Surrogate-model predictions (not calculations)

LaAl0.5Lu0.5O3/SrSnO3 heterojunction on GdScO3(001) by an ML model of a dielectric-dependent hybrid + SOC (remark: this method failed a lab check) -> electron barrier from LaAl0.5Lu0.5O3 into SrSnO3 -3.03 eV
a-Al0.45Ge0.34Si0.21 by ML-r2SCAN+rVV10 (remark: a learned potential made the glass) -> energy of formation ΔE_f 0.10 eV per atom